Machine-learning estimates, not calculations

| compound | space group | case | theory | remark | result |
|---|---|---|---|---|---|
| 4H-SiC | - | Al–F complex (Al<sub>Si</sub>–F<sub>Si</sub>) | ML-estimated HSE06 hybrid DFT | shallow levels aren't counted | transition level above valence band (-1/-2) 2.63 eV |
| Si | - | substitutional Be impurity complexed with a vanadium interstitial | ML-estimated HSE06 hybrid DFT | - | binding energy (positive if they attract) (Be_Si(-2) + vanadium_i(+2) + h⁺ → Be_Si–vanadium_i(+1)) 2.18 eV |
| h-BN | P63/mmc | Na on B's site next to interstitial vanadium (V, which isn't a vacancy) | ML-HSE06 hybrid DFT | shallow levels aren't counted | transition level above valence band (+1/0) 2.62 eV |
| beta-Si<sub>3</sub>N<sub>4</sub> | P6<sub>3</sub>/m | N–O complex (N<sub>Si</sub>–O<sub>N</sub>) | ML-predicted HSE06 hybrid DFT | shallow levels aren't counted | transition level above valence band (-3/-4) 4.79 eV |
| InP | - | S–Cl complex (S<sub>P</sub>–Cl<sub>i</sub>) | ML-estimated HSE06 hybrid DFT | shallow levels aren't counted | transition level below conduction band (+2/0) 0.89 eV |
| GaAs | - | C–Hf complex (C<sub>As</sub>–Hf<sub>Ga</sub>) | ML-estimated HSE06 hybrid DFT | - | binding energy (positive if they attract) (Fermi level at mid-gap) 0.5 eV |
| ZrO<sub>2</sub> | P4<sub>2</sub>/nmc | Pt diffusing interstitially, tetragonal, neutral | ML-estimated HSE06 hybrid DFT | - | migration barrier 1.76 eV |
| zinc-blende BAs | - | K–N complex (K<sub>B</sub>–N<sub>i</sub>) | ML-estimated HSE06 hybrid DFT | - | binding energy (positive if they attract) (between neutral defects) 1.04 eV |